Q: What does ML-r²SCAN with HSE06 band edges give for an O$_{\mathrm{P}}$ center in CdGeP$_2$ in I$\bar{4}$2d (remark: further charges may be stable)?
A: The (+/0) charge transition level above the VBM is 0.73 eV.

Q: What does ML-r²SCAN+rVV10 with HSE06 band edges give for the MgO (100) [Fm$\bar{3}$m]/Bi$_4$Si$_3$O$_{12}$ (110) [I$\bar{4}$3d] interface?
A: The VBO (MgO relative to Bi$_4$Si$_3$O$_{12}$) is 0.27 eV.

Task: estimate the ML-r²SCAN result for amorphous B39Ca33Al28 oxide (remark: a learned potential made the glass).
Answer: DC dielectric constant 8.1

Task: estimate the ML-r²SCAN result for Ir3Ti3Sn in Cmmm.
Answer: free-carrier plasma frequency 2.94 eV